Machine-learning estimates for known or invented materials (not calculations)

- Al0.4375Ga0.5625As/AlAs0.8125Sb0.1875 on GaAs(001): ML-HSE06 + SOC (remark: this method failed a lab check) valence band offset (first layer relative to the second layer) -0.1 eV
- SiO2(101) [P41212]/rhombohedral KErS2(0001) stack: ML-r2SCAN+rVV10 (remark: this method failed a lab check) ideal work of separation 0.7 J/m^2
- cesium yttrium neptunium sulfide (Cs3Y3NpS8) in R-3m: ML-r2SCAN+rVV10 me* 3 m0
- K2Zn2(TeO4)3(1 0 0) slab in P213: ML-DFT (r2SCAN) ionization potential (IP) 6.0 eV